Y2HfTeS5O3 (C2/c) by ML-HSE06, of the electrons alone, at long wavelengths → refractive index anisotropy (Δn) 0.50
Hf15Sc2Ti6WC21N3 (P-1) by ML-DFT-r2SCAN → density 10 g/cm³